# Values estimated by a neural network for materials that may not exist (not first-principles results)

BiLuO₃ (Pnma), nickel incorporated on the lutetium sublattice / ML-r2SCAN with HSE06 band edges (remark: further charges may be stable) / (0/-1) acceptor level below the conduction band 3.56 eV
ordered Sc₀.₇₅Al₀.₂₅N (P6₃mc), aluminum-site vacancy / ML-HSE06 (remark: further charges may be stable) / (0/-1) acceptor level below the conduction band 1.86 eV
cubic zirconium oxysulfide, chlorine incorporated on the oxygen sublattice / ML-HSE06 (remark: further charges may be stable) / (0/-1) acceptor level below the conduction band 0.05 eV
TiMnLa₂S₆ (P2₁/c), interstitial titanium / ML-HSE06 (remark: further charges may be stable) / (0/-1) acceptor level below the conduction band 0.06 eV